Machine-learning estimates, not calculations

ML-HSE predicts that a vacancy–Fe defect pair (v_Hf–Fe_Hf) in hafnium(IV) oxide (space group Pca21, orthorhombic) has a binding energy (positive if they attract) (Fe_Hf(-2) + v_Hf(-4) → Fe_Hf–v_Hf(-6)) of -1.04 eV.
estimated HSE gives Ba on Al's site next to In on Al's site in alpha-Al2O3 (space group R-3c) a binding energy (positive if they attract) (between neutral defects) of 0.28 eV.
surrogate HSE predicts that an As–As defect pair (As_In–As_In) in zinc-blende indium monophosphide (space group F-43m, cubic) has a binding energy (positive if they attract) (between neutral defects) of 0.36 eV.
ML-predicted HSE gives a Mg–Bi defect pair (Mg_C–Bi_C) in 4H-carborundum a binding energy (positive if they attract) (Bi_C(+1) + Mg_C(+2) → Bi_C–Mg_C(+3)) of 0.49 eV.
ML-HSE gives a Ta–Sc defect pair (Ta_Ga–Sc_Ga) in wurtzite gallium mononitride a binding energy (positive if they attract) (Sc_Ga(0) + Ta_Ga(0) → Sc_Ga–Ta_Ga(0)) of 0.28 eV.
estimated HSE predicts that Be on In's site next to Si on In's site in bixbyite In2O3 (space group Ia-3) has a binding energy (positive if they attract) (Fermi level at mid-gap) of 0.64 eV.
ML-HSE gives a Ge–Be defect pair (Ge_Sn–Be_Sn) in rutile tin(IV) oxide a binding energy (positive if they attract) (between neutral defects) of 0.37 eV.
ML-estimated HSE predicts that Zr on Hf's site next to interstitial F in HfSiO4 (space group I41/amd) has a binding energy (positive if they attract) (between neutral defects) of 0.12 eV.
surrogate HSE predicts that Fe on Sn's site next to Na on Sn's site in alpha-SnO (space group P4/nmm) has a binding energy (positive if they attract) (Fe_Sn(+1) + Na_Sn(-1) + h⁺ → Fe_Sn–Na_Sn(+1)) of 0.45 eV.
estimated HSE gives a P–B defect pair (P_O–B_Hf) in hafnium zirconate (space group Pc, monoclinic) (alloy with ordered site occupancy) a binding energy (positive if they attract) (B_Hf(-1) + P_O(-1) → B_Hf–P_O(-2)) of 1.32 eV.
surrogate HSE predicts that a vacancy–Ge defect pair (v_C–Ge_C) in carbon (space group Fd-3m, cubic) has a binding energy (positive if they attract) (between neutral defects) of 6.32 eV.
surrogate HSE predicts that a H–Fe defect pair (H_i–Fe_i) in A-lanthanum sesquioxide has a binding energy (positive if they attract) (Fe_i(+1) + H_i(+1) → Fe_i–H_i(+2)) of 0 eV.
estimated HSE gives Be on Zr's site next to S on O's site in monoclinic ZrO2 (space group P21/c) a binding energy (positive if they attract) (between neutral defects) of 3.96 eV.
estimated HSE gives a Ti–Cu defect pair (Ti_Zr–Cu_Zr) in zircon-type ZrSiO4 a binding energy (positive if they attract) (Cu_Zr(+1) + Ti_Zr(0) → Cu_Zr–Ti_Zr(+1)) of 0.19 eV.
ML-predicted HSE gives Al on Ga's site next to F on P's site in zinc-blende GaP (space group F-43m) a binding energy (positive if they attract) (Fermi level at the conduction band's bottom) of 0.59 eV.
ML-predicted HSE gives a Li–Ti defect pair (Li_i–Ti_Mg) in rock-salt magnesium monoxide a binding energy (positive if they attract) (Ti_Mg(+1) + Li_i(+1) → Ti_Mg–Li_i(+2)) of -0.38 eV.
ML-estimated HSE gives a Sn–S defect pair (Sn_Al–S_N) in w-aluminium nitride a binding energy (positive if they attract) (Fermi level at the conduction band's bottom) of 1 eV.
ML-predicted HSE predicts that Se on Si's site next to interstitial Na in diamond cubic Si (space group Fd-3m) has a binding energy (positive if they attract) (Se_Si(0) + Na_i(+1) + e⁻ → Se_Si–Na_i(0)) of 0.57 eV.
ML-HSE gives a vacancy–N defect pair (v_Si–N_Si) in zinc-blende SiGe (space group F-43m, cubic) (alloy with ordered site occupancy) a binding energy (positive if they attract) (N_Si(-1) + v_Si(-1) → N_Si–v_Si(-2)) of 0.68 eV.
ML-HSE predicts that a Sc–Ge defect pair (Sc_Y–Ge_Y) in C-type yttrium sesquioxide has a binding energy (positive if they attract) (between neutral defects) of 0.19 eV.
ML-predicted HSE gives Ag on Cu's site next to interstitial H in Cu2O (space group Pn-3m) a binding energy (positive if they attract) (Fermi level at the valence band's top) of 0.17 eV.
ML-HSE predicts that a Te–C defect pair (Te_As–C_Ga) in CuAu-I ordered InGaAs2 (space group P-4m2, tetragonal) (alloy with ordered site occupancy) has a binding energy (positive if they attract) (between neutral defects) of -0.01 eV.
ML-estimated HSE predicts that a Mo–Al defect pair (Mo_Ge–Al_Ge) in quartz-type germanium(IV) oxide has a binding energy (positive if they attract) (between neutral defects) of 2.67 eV.
ML-HSE gives Cu on Zn's site next to interstitial vanadium (V, which isn't a vacancy) in wurtzite ZnO (space group P63mc) a binding energy (positive if they attract) (Cu_Zn(0) + vanadium_i(+2) → Cu_Zn–vanadium_i(+2)) of 0.88 eV.